# Output of a DFT surrogate for possibly hypothetical materials (not first-principles results)

[ML-r2SCAN+rVV10] Pt3Sn(111)/ML HfS2: unrelaxed work of separation = 0.82 J/m²
[ML-r2SCAN+rVV10] VTe2/ML BiOBr: unrelaxed work of separation = 0.23 J/m²
[ML-r2SCAN+rVV10] AuAl2(111)/ML SnO: unrelaxed work of separation = 0.81 J/m²
[ML-r2SCAN+rVV10] HfN(100)/ML PtS2: unrelaxed work of separation = 2.63 J/m²